Estimates for ideal, clean interfaces

With surrogate r2SCAN+rVV10, we obtain for hexagonal SrPd$_{5}$ (10-10) deposited on α-SrTa$_{2}$O$_{6}$ (100) (remark: this method failed a lab check: work of separation) an interfacial work of separation of 1.24 J/m^2.
With surrogate r2SCAN+rVV10, we obtain for P63/mmc WS2(0001) on P63/mmc BaAgSb(0001) an interfacial work of separation of 0.47 J/m^2.
With surrogate r2SCAN+rVV10, we obtain for TiAl3-type NbGa$_{3}$ (101) deposited on hexagonal NbAu$_{2}$ (10-11) an interfacial work of separation of 3 J/m^2.
Calculations on Pm-3m FeNi3(110) on Pm-3m PrCd(100) with surrogate r2SCAN+rVV10 yield an interfacial work of separation of 3.75 J/m^2.
With surrogate r2SCAN+rVV10, we obtain for tetragonal Ti$_{2}$N (110) deposited on trigonal IrGe$_{4}$ (0001) an interfacial work of separation of 4.13 J/m^2.
With surrogate r2SCAN+rVV10, we obtain for hexagonal Cr$_{2}$AlC (0001) deposited on antifluorite Na$_{2}$Te (111) (remark: this method failed a lab check: work of separation) an interfacial work of separation of 0.59 J/m^2.
With surrogate r2SCAN+rVV10, we obtain for Cmcm HfSi2(010) on Cmc21 MoP2(010) an interfacial work of separation of 2.72 J/m^2.
With surrogate r2SCAN+rVV10, we obtain for the Ca (001)–Sr-terminated orthorhombic perovskite-structured SrZrO$_{3}$ (101) interface (remark: this method failed a lab check: a work of adhesion's change between two substrates) an interfacial work of separation of 0.63 J/m^2.
Calculations on orthorhombic Nb$_{5}$B$_{6}$ (010) deposited on orthorhombic Pt$_{2}$Ge$_{3}$ (001) with surrogate r2SCAN+rVV10 yield an interfacial work of separation of 3.63 J/m^2.
Calculations on cubic LuS (100) deposited on body-centered cubic Ta (110) with surrogate r2SCAN+rVV10 yield an interfacial work of separation of 2.49 J/m^2.
With surrogate r2SCAN+rVV10, we obtain for P42/mnm NiF2(100) on P212121 GeF2(011) an interfacial work of separation of 0.63 J/m^2.
With surrogate r2SCAN+rVV10, we obtain for the Ni (111)–Mo-terminated cubic perovskite-structured SrMoO$_{3}$ (001) interface (remark: this method has passed no lab check, and failed one on pairs that react) an interfacial work of separation of 2.48 J/m^2.